# Properties predicted by machine learning for real and hypothetical materials

compound  symmetry  case  theory  remark  result
TlCd(NO2)3  R3  interstitial hydrogen atom  ML-DD-RSH-CAM  further charges may be stable  charge-state transition level (+1/0) referenced to the VBM 3.0 eV
amorphous 47SiO2·45ZnO·8HfO2  -  -  ML-r²SCAN+rVV10  a learned potential made the glass  Young modulus 80 GPa
K0.5Na0.5TaO3/Ba0.5Sr0.5HfO3 on Ba0.5Pb0.5TiO3(001)  -  -  an ML model of a dielectric-dependent hybrid with spin–orbit coupling  this method failed a lab check  conduction band lineup (Ba0.5Sr0.5HfO3 measured from K0.5Na0.5TaO3) 1.9 eV
CaIn2P2 (001)  Pbcn  -  ML-r²SCAN+rVV10  -  γ_surf 0.9 J/m2
strontium hafnium sulfide  Pnma  hafnium interstitial, in the growth regime where the defect forms most readily  ML-r²SCAN with HSE06 band edges  further charges may be stable  formation energy ΔE_f with the Fermi level at the center of the bandgap -0.1 eV
PdTe2/single-layer Bi2Se3 contact  -  -  ML-r²SCAN+rVV10  -  unrelaxed interfacial cleavage energy 0.3 J/m2
Sc2Mn9NiO20  C2  -  ML-r²SCAN+U+rVV10  -  CBM effective mass 2.4 m_e
CdGeAsP  Cc  polonium-for-arsenic substitution, in the growth regime where the defect forms most readily  ML-r²SCAN with HSE06 band edges  further charges may be stable  formation energy ΔE_f with the Fermi level at the center of the bandgap 1.3 eV
Sr3Zn3N5  P-1  -  ML-r2SCAN  -  hole eff. mass 1.7 m_e
amorphous 39.9Ga2O3·33.6SiO2·26.6MgO  -  -  ML-r2SCAN  a learned potential made the glass  static relative permittivity 9
ZnZrN (112)  P4/nmm  -  ML-r2SCAN  -  workfunction 3.1 eV
Y4Ni2In5 (101)  P2/m  -  ML-r2SCAN  -  workfunction 3.8 eV